Estimated by a model fitted to DFT

1. Fm-3m Ag(100) on P42/mnm TaO2(100): ML-r2SCAN+rVV10 interface separation energy 0.7 J m-2
2. Fm-3m TbTe(100) on P6/mmm NbB2(10-11): ML-r2SCAN+rVV10 interface separation energy 1.49 J m-2
3. P42/mbc SeO2(100) on Pna21 CdP2(100): ML-r2SCAN+rVV10 interface separation energy 0.47 J m-2
4. film of AlSb (100) on AgCl (100): ML-r2SCAN+rVV10 interface separation energy 1.06 J m-2
5. Fm-3m PrH2(111) on Fm-3m Rb2Te(111): ML-r2SCAN+rVV10 (remark: this method failed a lab check: work of separation) interface separation energy 0.24 J m-2
6. film of Cr3Si (100) on ThS2 (100): ML-r2SCAN+rVV10 (remark: this method failed a lab check: work of separation) interface separation energy 2.29 J m-2
7. film of Rb2O (111) on K2MgH4 (001): ML-r2SCAN+rVV10 interface separation energy 0.23 J m-2
8. film of tetragonal MoO2 (101) on LaCu2 (10-10): ML-r2SCAN+rVV10 interface separation energy 3.01 J m-2
9. P63/mmc Zn(0001) on P213 CoSi(111): ML-r2SCAN+rVV10 interface separation energy 2.72 J m-2
10. film of MgPd (100) on PtGeSe (100): ML-r2SCAN+rVV10 (remark: this method failed a lab check: work of separation) interface separation energy 2.17 J m-2
11. film of Nb4N5 (100) on In (001): ML-r2SCAN+rVV10 interface separation energy 1.29 J m-2
12. film of Ta2Se3 (10-1) on Nb3Se4 (10-10): ML-r2SCAN+rVV10 interface separation energy 1.46 J m-2
13. film of Zr (10-11) on Sr3P4 (110): ML-r2SCAN+rVV10 (remark: this method failed a lab check: work of separation) interface separation energy 2.37 J m-2
14. film of Zr9S2 (001) on TiSi2 (010) [Cmcm]: ML-r2SCAN+rVV10 interface separation energy 4.09 J m-2
15. film of Nb5Te4 (110) on TiB2 (10-11): ML-r2SCAN+rVV10 interface separation energy 1.52 J m-2
16. La (111) in contact with Zr-ended SrZrO3 (101): ML-r2SCAN+rVV10 (remark: this method failed a lab check: a work of adhesion's change between two substrates) work of interfacial separation per unit area 1.71 J m-2
17. film of Bi2Se3 (0001) on K2S3 (110): ML-r2SCAN+rVV10 interface separation energy 0.23 J m-2
18. film of Fe3O4 (100) on NiAs (10-10): ML-r2SCAN+rVV10 interface separation energy 1.34 J m-2
19. film of Sr (10-11) on CaAg (010): ML-r2SCAN+rVV10 interface separation energy 0.89 J m-2
20. Pnma Fe3C(010) on P63/mmc Er(0001): ML-r2SCAN+rVV10 interface separation energy 3.24 J m-2
21. film of Fe3Al2Si4 (010) on Nd2O2Te (103): ML-r2SCAN+rVV10 (remark: this method failed a lab check: work of separation) interface separation energy 1.45 J m-2
22. film of Ir2P (111) on Pd (100): ML-r2SCAN+rVV10 interface separation energy 3.62 J m-2
23. Fddd TiSi2(111) on I4/mmm ZrH2(101): ML-r2SCAN+rVV10 interface separation energy 2.04 J m-2
24. Re (0001) in contact with VSi2 (11−21): ML-r2SCAN+rVV10 (remark: this method has passed no lab check, and failed one on pairs that react) work of interfacial separation per unit area 4.52 J m-2